Machine-learning estimates, not calculations

| compound | symmetry | case | theory | remark | result |
|---|---|---|---|---|---|
| 4H-SiC | - | As at a site normally held by C directly beside substitutional Ge on the C site | surrogate HSE06 | shallow levels aren't counted | energy of the +2/+1 transition above the valence band top 0.16 eV |
| diamond cubic Si | Fd-3m | interstitial Na atom in the first coordination shell of an interstitial K atom | ML-estimated HSE06 | - | E_B (neutral) -0.25 eV |
| HfO2 | Pca21 | complex of F on the O site and Re on the Hf site | ML-predicted HSE06 | - | binding energy (positive if they attract) (F_O(+1) + Re_Hf(-3) → F_O–Re_Hf(-2)) 0.83 eV |
| wurtzite AlN | P63mc | substitutional sodium on the aluminum sublattice paired with an extra, interstitial manganese atom | surrogate HSE06 | shallow levels aren't counted | +1/0 transition level relative to the CBM (downward) 4.08 eV |
| cubic BAs | - | complex of S on the As site and interstitial Li | estimated HSE06 | shallow levels aren't counted | thermodynamic +2/0 level above the valence band 0.99 eV |
| HfZrO4 | Pc | Zr_Hf-Fe_i pair, an ordered alloy | estimated HSE06 | - | binding energy (positive if they attract) (Zr_Hf(0) + Fe_i(0) → Zr_Hf–Fe_i(0)) 0.18 eV |
| sphalerite ZnSe | - | complex of a Be atom at an interstitial site and interstitial Co | surrogate HSE06 | - | defect-pair binding energy for Be_i(+2) + Co_i(+1) → Be_i–Co_i(+3) -0.64 eV |
| molybdenite (MoS2) | P63/mmc | Na substituting for Mo with substitutional W on the Mo site as its nearest neighbour | surrogate HSE06 | shallow levels aren't counted | -2/-3 ionization level above the VBM 1.01 eV |
| β-Ga2O3 | - | N on O's site next to Re on Ga's site | ML-estimated HSE06 | - | neutral-state association energy 1.89 eV |
| zinc-blende GaSb | F-43m | V_Sb-Cl_i complex | estimated HSE06 | - | binding energy evaluated at the conduction band's bottom 1.21 eV |
| zinc-blende GaAs | - | nearest-neighbor pair of substitutional Cd on the Ga sublattice and Be on the Ga site | surrogate HSE06 | - | pair binding energy for a Fermi level at the conduction band's bottom -0.24 eV |
| θ-Al2O3 | - | Nb_Al-Se_O complex | ML-HSE06 | - | complex binding energy for total charge -1 0.71 eV |